Estimates, from a fitted model

# ML-estimated forbidden gap [electron volts]; ML-estimated high-frequency dielectric constant; ML-estimated incompressibility [GPa]; ML-estimated melting point [K]; ML-estimated ΔH_f [eV per atom]
Cs2AgBiIBr5 [Fm-3m] 2.20, 4.84, 22.2, 825, -1.22
LuSbO₄ 4.20, 3.82, 171, 2040, -2.67
titanium tin oxide Ti₀.₉₅Sn₀.₀₅O₂ 3.22, 6.1, 205, 1960, -3.20
RbY₀.₉₇Ho₀.₀₃MgTe₃ 2.11, 5.6, 21.8, 1390, -1.41
TlSb2 0.05, 25.4, 32.7, 571, -0.03
tin bismuth selenide Sn₂Bi₆Se₁₁ 0.39, 22.1, 43.3, 957, -0.35
Pd₀.₉₅Ba₀.₀₅I₂O₆ 1.43, 4.44, 28.6, 710, -0.43
CdNa₂SiS₄ 3.31, 4.14, 36.2, 1158, -1.10
MgSiH₂O₄ 7.45, 2.40, 59, 1084, -2.42
Ga₂SrSb₂O₇ 3.71, 3.46, 55, 1376, -2.12
sodium bismuth arsenide Na₃Bi₀.₉₅As₀.₀₅ 0.17, 10.4, 21.1, 990, -0.46
NaGd0.95Y0.05S2O6 5.48, 2.99, 54, 1066, -2.25
Sr₁.₉₂Ca₀.₀₈GdSbO₆ 4.15, 3.81, 140, 2340, -2.99
Rb0.209Cs0.011Sb2S3 1.68, 9.9, 25.4, 822, -0.37
indium silver tin oxide In₀.₉AgSn₀.₁O₂ 2.99, 4.74, 128, 1510, -1.25
Bi₃In₂S₇I 1.56, 9.7, 36.1, 1082, -0.50
Ge₀.₄Sn₀.₆S 1.32, 11.7, 38.4, 927, -0.47
BiC2.55CuPtB0.45 0.96, 10.8, 78, 1109, 0.26
IrCs₃ClO₄ 1.56, 3.27, 22.4, 901, -1.47
BaSiTe3 [P212121] 1.53, 7.1, 22.6, 1125, -0.97
cesium zinc fluoride Cs₂ZnF₄ 7.54, 2.22, 28.9, 866, -2.91
Ho(InS2)3 1.19, 7.6, 72, 1350, -1.14
Ca₃AsCl₂.₈₅I₀.₁₅ 3.06, 4.09, 36.6, 1432, -2.25
Rb2KRhI6 1.22, 4.13, 12.5, 751, -1.11